Crystal & Symmetry & Method & Formation energy from the elements [eV/atom] \\
\hline
AcLaN2 & Pmn2_1 & ML-r2SCAN+rVV10 & -1.49 \\
Ca2Nb3O14Sb3 & R-3m & ML-DFT-r2SCAN & -2.46 \\
V2Mg13 & P-1 & ML-DFT-r2SCAN & 0.09 \\
ScNiIn5 & P4/mmm & ML-DFT-r2SCAN & -0.30 \\
Ga2Mg6Ti & Immm & ML-DFT-r2SCAN & -0.06 \\
O12TiV7 & P1 & ML-DFT-r2SCAN & -2.72 \\
GeScSr & I4_1/a & ML-DFT-r2SCAN & -0.67 \\
CP3V4 & P6_3/mmc & ML-DFT-r2SCAN & -0.81 \\